{"formula": "Ba2Sr2SbAsO", "sg": "I4mm", "xc": "ML-r2SCAN+rVV10 and r2SCAN", "hole polaron effective mass [m₀]": 0.5}
{"formula": "KScO2", "sg": "R-3m", "xc": "ML-DFT-r2SCAN", "hole polaron effective mass [m₀]": 4}
{"formula": "Nd2YZr9TlNO23", "sg": "P-1", "xc": "ML-DFT-r2SCAN", "hole polaron effective mass [m₀]": 11}
{"formula": "InPO4", "sg": "C2221", "xc": "ML-DFT-r2SCAN", "hole polaron effective mass [m₀]": 9}
{"formula": "ZnSO4", "sg": "I-4", "xc": "ML-DFT-r2SCAN", "hole polaron effective mass [m₀]": 15}
{"formula": "magnesium beryllium telluride MgBe2Te3", "sg": "Cc", "xc": "ML-DFT-r2SCAN", "hole polaron effective mass [m₀]": 0.5}
{"formula": "KTl(SeH)2", "sg": "I4/m", "xc": "ML-DFT-r2SCAN", "hole polaron effective mass [m₀]": 1.3}
{"formula": "Ca8As4SeS9", "sg": "C2/m", "xc": "ML-r2SCAN+rVV10 and r2SCAN", "hole polaron effective mass [m₀]": 1.8}